Task: estimate the ML-r2SCAN+rVV10 result for amorphous Ba53H30B17 at 1.970 g/cm³ (remark: a learned potential made the glass).
Answer: Young's modulus E 25.0 GPa

Q: What does ML-r2SCAN+rVV10 give for RbGaH20C7N10 in P-1?
A: The effective hole mass is 9.7 mₑ.

Q: What does ML-HSE give for La18Te8Ir6Au in Fmmm?
A: The predicted energy gap is 0.00 eV.

Task: estimate the ML-r²SCAN result for cubic SrMgNiGa in No. 216.
Answer: free-carrier plasma frequency 4.94 eV